Machine-learning estimates, not calculations

[ML-estimated r2SCAN+rVV10] P-3m1 Pr2O2Se(0001) on Fm-3m BaTe(100): W_sep = 0.5 J/m^2
[ML-estimated r2SCAN+rVV10] P63/mmc Ti(10-10) on Im-3m W(110): W_sep = 5.9 J/m^2
[ML-estimated r2SCAN+rVV10] NbP(001)/Nb2Se3(10-1) interface: W_sep = 2.5 J/m^2
[ML-estimated r2SCAN+rVV10] P63/mmc Mg(0001) on P6/mmm SrPd5(0001): W_sep = 3.9 J/m^2
[ML-estimated r2SCAN+rVV10] PdHg(110)/Nb3B4(001) interface: W_sep = 3.1 J/m^2
[ML-estimated r2SCAN+rVV10] Fm-3m Pt(100) on R-3m NaLuS2(10-14) (remark: this method failed a lab check: work of separation): W_sep = 1.7 J/m^2
[ML-estimated r2SCAN+rVV10] Ni3Se2(01-12)/MgTi2O5(001) interface (remark: this method failed a lab check: work of separation): W_sep = 0.3 J/m^2
[ML-estimated r2SCAN+rVV10] CoSn(0001)/bcc W(111) interface: W_sep = 4.9 J/m^2
[ML-estimated r2SCAN+rVV10] Co2Si(100)/TbZn(100) interface: W_sep = 4.5 J/m^2
[ML-estimated r2SCAN+rVV10] ErMg(110)/MgTe(11-20) interface (remark: this method failed a lab check: work of separation): W_sep = 1.1 J/m^2
[ML-estimated r2SCAN+rVV10] TaTe2(20-1)/NbTe2(20-1) interface: W_sep = 0.4 J/m^2
[ML-estimated r2SCAN+rVV10] Pm-3n Cr3Si(100) on Fd-3m Bi2Ir2O7(100): W_sep = 3.5 J/m^2